Estimated by a model fitted to DFT

{"formula": "Si-I", "case": "complex of substitutional Ag and substitutional Sb", "xc": "ML-hybrid DFT (HSE06)", "remark": "shallow levels aren't counted", "charge-state transition level (+/0) referenced to the VBM [eV]": 0.35}
{"formula": "zinc-blende AsGa", "sg": "F-43m", "case": "complex of a Cu substitutional on Ga and the Ni interstitial", "xc": "ML-predicted hybrid DFT (HSE06)", "remark": "shallow levels aren't counted", "charge-state transition level (−/2−) referenced to the VBM [eV]": 0.88}
{"formula": "alpha-Al2O3", "case": "complex of a C substitutional on Al and the C interstitial", "xc": "ML-predicted hybrid DFT (HSE06)", "remark": "shallow levels aren't counted", "charge-state transition level (−/3−) referenced to the VBM [eV]": 5.75}
{"formula": "cubic In2O3", "case": "complex of a Re substitutional on In and an O interstitial", "xc": "estimated hybrid DFT (HSE06)", "remark": "shallow levels aren't counted", "charge-state transition level (2+/+) referenced to the VBM [eV]": 1.78}
{"formula": "m-O2Zr", "case": "complex of a Ba substitutional on Zr and a C substitutional on O", "xc": "ML-hybrid DFT (HSE06)", "remark": "shallow levels aren't counted", "charge-state transition level (6+/4+) referenced to the VBM [eV]": 0.6}
{"formula": "sinoite (N2OSi2)", "case": "complex of a Mg substitutional on Si and an Y substitutional on Si", "xc": "surrogate hybrid DFT (HSE06)", "remark": "shallow levels aren't counted", "charge-state transition level (2+/+) referenced to the VBM [eV]": 0.01}
{"formula": "cubic O3Sc2", "sg": "Ia-3", "case": "complex of a N substitutional on O and a P substitutional on Sc", "xc": "ML-estimated hybrid DFT (HSE06)", "remark": "shallow levels aren't counted", "charge-state transition level (+/−) referenced to the VBM [eV]": 4.25}
{"formula": "4H-CSi", "case": "complex of C on the Si site and a Cd substitutional on C", "xc": "ML-hybrid DFT (HSE06)", "remark": "shallow levels aren't counted", "charge-state transition level (0/−) referenced to the VBM [eV]": 1.51}
{"formula": "HfO4Zr", "sg": "Pc", "case": "complex of a Ge substitutional on Zr and the F interstitial, atomically ordered alloy", "xc": "ML-estimated hybrid DFT (HSE06)", "remark": "shallow levels aren't counted", "charge-state transition level (−/3−) referenced to the VBM [eV]": 4.25}
{"formula": "2H-MoS2", "sg": "P63/mmc", "case": "Ca on Mo's site next to a vacancy of Mo", "xc": "estimated hybrid DFT (HSE06)", "remark": "shallow levels aren't counted", "charge-state transition level (2−/3−) referenced to the VBM [eV]": 1.36}
{"formula": "zircon-type HfO4Si", "case": "complex of a Mg substitutional on Hf and a N substitutional on O", "xc": "estimated hybrid DFT (HSE06)", "remark": "shallow levels aren't counted", "charge-state transition level (−/2−) referenced to the VBM [eV]": 2.54}
{"formula": "TeZn", "sg": "F-43m", "case": "complex of an Ag substitutional on Zn and the Cr interstitial", "xc": "ML-hybrid DFT (HSE06)", "remark": "shallow levels aren't counted", "charge-state transition level (0/−) referenced to the VBM [eV]": 1.3}
{"formula": "cubic diamond (C)", "case": "complex of substitutional Pd and the H interstitial", "xc": "ML-estimated hybrid DFT (HSE06)", "remark": "shallow levels aren't counted", "charge-state transition level (0/−) referenced to the VBM [eV]": 2.72}
{"formula": "rutile O2Ti", "case": "complex of an In substitutional on Ti and a Mg substitutional on Ti", "xc": "ML-predicted hybrid DFT (HSE06)", "remark": "shallow levels aren't counted", "charge-state transition level (−/3−) referenced to the VBM [eV]": 0.62}
{"formula": "InGaZnO4", "sg": "P2/m", "case": "Fe on Zn's site next to Sc on Zn's site, an ordered alloy", "xc": "estimated hybrid DFT (HSE06)", "remark": "shallow levels aren't counted", "charge-state transition level (2+/+) referenced to the VBM [eV]": 1.78}
{"formula": "beta-Ga2O3", "sg": "C2/m", "case": "complex of a Ti substitutional on Ga and the Li interstitial", "xc": "ML-hybrid DFT (HSE06)", "remark": "shallow levels aren't counted", "charge-state transition level (2+/+) referenced to the VBM [eV]": 3.11}
{"formula": "α-OSn", "case": "complex of a Mg substitutional on Sn and a Nb substitutional on Sn", "xc": "ML-estimated hybrid DFT (HSE06)", "remark": "shallow levels aren't counted", "charge-state transition level (+/−) referenced to the VBM [eV]": 0.2}
{"formula": "alpha-quartz O2Si", "case": "complex of a F substitutional on O and the Cr interstitial", "xc": "ML-hybrid DFT (HSE06)", "remark": "shallow levels aren't counted", "charge-state transition level (0/−) referenced to the VBM [eV]": 6.04}
{"formula": "hexagonal BN", "case": "complex of a Si substitutional on B and a Ta substitutional on B", "xc": "ML-hybrid DFT (HSE06)", "remark": "shallow levels aren't counted", "charge-state transition level (2+/+) referenced to the VBM [eV]": 2.03}
{"formula": "rhombohedral LaAlO3", "sg": "R-3c", "case": "Ca on La's site next to interstitial N", "xc": "surrogate hybrid DFT (HSE06)", "remark": "shallow levels aren't counted", "charge-state transition level (+/0) referenced to the VBM [eV]": 1.79}
{"formula": "cubic O3Y2", "sg": "Ia-3", "case": "complex of a Ge substitutional on Y and a Mg substitutional on Y", "xc": "ML-estimated hybrid DFT (HSE06)", "remark": "shallow levels aren't counted", "charge-state transition level (3−/4−) referenced to the VBM [eV]": 5.56}
{"formula": "hexagonal GaN", "case": "complex of a Ca substitutional on Ga and a Nb substitutional on Ga", "xc": "ML-estimated hybrid DFT (HSE06)", "remark": "shallow levels aren't counted", "charge-state transition level (+/0) referenced to the VBM [eV]": 2.61}
{"formula": "ceria (CeO2)", "sg": "Fm-3m", "case": "Ga on Ce's site next to a vacancy of Ce", "xc": "ML-hybrid DFT (HSE06)", "remark": "shallow levels aren't counted", "charge-state transition level (3−/5−) referenced to the VBM [eV]": 1.82}
{"formula": "hexagonal La2O3", "sg": "P-3m1", "case": "complex of a Hf substitutional on La and the Co interstitial", "xc": "ML-predicted hybrid DFT (HSE06)", "remark": "shallow levels aren't counted", "charge-state transition level (0/−) referenced to the VBM [eV]": 4.93}
{"formula": "HfO2", "sg": "Pca21", "case": "I on O's site next to interstitial O", "xc": "ML-predicted hybrid DFT (HSE06)", "remark": "shallow levels aren't counted", "charge-state transition level (5+/3+) referenced to the VBM [eV]": 0.53}
{"formula": "zinc-blende GaP", "sg": "F-43m", "case": "Si on P's site next to Ta on Ga's site", "xc": "surrogate hybrid DFT (HSE06)", "remark": "shallow levels aren't counted", "charge-state transition level (+/0) referenced to the VBM [eV]": 1.3}
{"formula": "CuAu-I ordered As2GaIn", "sg": "P-4m2", "case": "complex of a Cl substitutional on As and a Te substitutional on As, atomically ordered alloy", "xc": "ML-hybrid DFT (HSE06)", "remark": "shallow levels aren't counted", "charge-state transition level (3+/+) referenced to the VBM [eV]": 0.25}
{"formula": "wurtzite AlN", "sg": "P63mc", "case": "Sc on Al's site next to Si on N's site", "xc": "ML-estimated hybrid DFT (HSE06)", "remark": "shallow levels aren't counted", "charge-state transition level (2+/+) referenced to the VBM [eV]": 1.42}
{"formula": "alpha-quartz GeO2", "sg": "P3121", "case": "Ca on Ge's site next to interstitial Cu", "xc": "ML-predicted hybrid DFT (HSE06)", "remark": "shallow levels aren't counted", "charge-state transition level (2+/+) referenced to the VBM [eV]": 0.75}
{"formula": "2H-Se2W", "sg": "P6_3/mmc", "case": "complex of a F substitutional on Se and a Mg substitutional on W", "xc": "surrogate hybrid DFT (HSE06)", "remark": "shallow levels aren't counted", "charge-state transition level (−/2−) referenced to the VBM [eV]": 0.91}
{"formula": "tetragonal rutile O2Sn", "case": "complex of a Ti substitutional on Sn and the vanadium interstitial", "xc": "ML-hybrid DFT (HSE06)", "remark": "shallow levels aren't counted", "charge-state transition level (+/0) referenced to the VBM [eV]": 2.83}
{"formula": "β-N4Si3", "case": "complex of a Nb substitutional on Si and a Te substitutional on N", "xc": "ML-predicted hybrid DFT (HSE06)", "remark": "shallow levels aren't counted", "charge-state transition level (0/−) referenced to the VBM [eV]": 4.71}